Surrogate-model predictions

{"compound": "PdF4(100) [Fdd2] grown on RuAl2(001) [Fddd]", "method": "ML-estimated r²SCAN+rVV10", "ideal work of separation (W_sep) [J/m2]": 5.42}
{"compound": "P63/mcm Hf5Ge3(10-11) on Fm-3m Ag(110)", "method": "ML-estimated r²SCAN+rVV10", "ideal work of separation (W_sep) [J/m2]": 2.53}
{"compound": "Zr5Al3C(0001) [P63/mcm] grown on Ag2BaS2(0001) [P-3m1]", "method": "ML-estimated r²SCAN+rVV10", "remark": "this method failed a lab check: work of separation", "ideal work of separation (W_sep) [J/m2]": 2.1}
{"compound": "CoSi2(111) [Fm-3m] grown on Ba2TiSi2O8(100) [P4bm]", "method": "ML-estimated r²SCAN+rVV10", "remark": "this method failed a lab check: work of separation", "ideal work of separation (W_sep) [J/m2]": 1.03}
{"compound": "Sc(0001) in contact with NaTaO3(001) (orthorhombic perovskite structure)", "method": "ML-estimated r²SCAN+rVV10", "remark": "this method failed a lab check: a work of adhesion's change between two substrates", "separation work [J/m2]": 2.49}
{"compound": "Mg(0001) on Ti-ended Ti2SnC(0001) (211 MAX structure)", "method": "ML-estimated r²SCAN+rVV10", "remark": "this method has passed no lab check, and failed one on pairs that react", "separation work [J/m2]": 2.56}
{"compound": "I4/mcm CuAl2(110) on P63/mmc BaAgSb(0001)", "method": "ML-estimated r²SCAN+rVV10", "remark": "this method failed a lab check: work of separation", "ideal work of separation (W_sep) [J/m2]": 0.88}
{"compound": "Fe4N(111) [Pm-3m] grown on SrZnO2(001) [Pnma]", "method": "ML-estimated r²SCAN+rVV10", "remark": "this method failed a lab check: work of separation", "ideal work of separation (W_sep) [J/m2]": 2.2}
{"compound": "Rh2P(110) [Fm-3m] grown on La2BiO2(101) [I4/mmm]", "method": "ML-estimated r²SCAN+rVV10", "ideal work of separation (W_sep) [J/m2]": 1.82}
{"compound": "Nd2O2Se(0001) [P-3m1] grown on NaYS2(0001) [R-3m]", "method": "ML-estimated r²SCAN+rVV10", "ideal work of separation (W_sep) [J/m2]": 0.59}
{"compound": "GeTe(100) [Fm-3m] grown on Bi2O3(010) [P21/c]", "method": "ML-estimated r²SCAN+rVV10", "ideal work of separation (W_sep) [J/m2]": 0.34}
{"compound": "SrAg5(0001) [P6/mmm] grown on PbClF(001) [P4/nmm]", "method": "ML-estimated r²SCAN+rVV10", "remark": "this method failed a lab check: work of separation", "ideal work of separation (W_sep) [J/m2]": 0.53}
{"compound": "LuRh2(100) [Fd-3m] grown on AlInAs2(001) [P-4m2] [zincblende (100)]", "method": "ML-estimated r²SCAN+rVV10", "remark": "this method failed a lab check: work of separation", "ideal work of separation (W_sep) [J/m2]": 2.62}
{"compound": "I41md NbAs(001) on R-3m CdCN2(11-20)", "method": "ML-estimated r²SCAN+rVV10", "remark": "this method failed a lab check: work of separation", "ideal work of separation (W_sep) [J/m2]": 2.25}
{"compound": "TiN(001) on HfSi2(101) (C49 structure)", "method": "ML-estimated r²SCAN+rVV10", "remark": "this method has passed no lab check, and failed one on pairs that react", "separation work [J/m2]": 1.5}
{"compound": "P63/mmc Tb(10-11) on Fm-3m Al(100)", "method": "ML-estimated r²SCAN+rVV10", "ideal work of separation (W_sep) [J/m2]": 2.51}
{"compound": "K2Pt(110) [Fm-3m] grown on Ba3GeO(010) [Pnma]", "method": "ML-estimated r²SCAN+rVV10", "ideal work of separation (W_sep) [J/m2]": 0.76}
{"compound": "Pm-3m YPd3(100) on I41md NbAs(001)", "method": "ML-estimated r²SCAN+rVV10", "ideal work of separation (W_sep) [J/m2]": 4.01}
{"compound": "CoAl(111) [Pm-3m] grown on CuPN2(100) [I-42d]", "method": "ML-estimated r²SCAN+rVV10", "remark": "this method failed a lab check: work of separation", "ideal work of separation (W_sep) [J/m2]": 3.39}
{"compound": "TaRuSb(110) [F-43m] grown on As2Se3(010) [P21/c]", "method": "ML-estimated r²SCAN+rVV10", "ideal work of separation (W_sep) [J/m2]": 1.35}
{"compound": "CuPd(110) in contact with Si-terminated CoSi(111) (FeSi structure)", "method": "ML-estimated r²SCAN+rVV10", "remark": "this method has passed no lab check, and failed one on pairs that react", "separation work [J/m2]": 3.55}
{"compound": "HfMo2(110) [Fd-3m] grown on Mo2B(001) [I4/mcm]", "method": "ML-estimated r²SCAN+rVV10", "ideal work of separation (W_sep) [J/m2]": 5.2}
{"compound": "Zr2Ni(110) [I4/mcm] grown on TaMoN(001) [P4/nmm]", "method": "ML-estimated r²SCAN+rVV10", "ideal work of separation (W_sep) [J/m2]": 2.84}
{"compound": "BaMg2P2(0001) [P-3m1] grown on WO3(001) [P4/nmm]", "method": "ML-estimated r²SCAN+rVV10", "ideal work of separation (W_sep) [J/m2]": 0.76}